| formula | space group | theory | result |
|---|---|---|---|
| K3GdScGaO6 | C2/m | ML-DFT (r2SCAN) | r2SCAN high-frequency relative permittivity 3.52 |
| CuP4O11 | P21/c | ML-hybrid DFT (HSE06) | high-frequency relative permittivity 2.44 |